Ag2S3Ti possesses an ML-estimated hardness of 2.76 GPa.
Ni0.08Ir0.92 datasheet
ML-estimated indentation hardness (typ.): 3.1 GPa
Near room temperature, the ML-estimated hardness of KNdNiWS6 is 903 HV.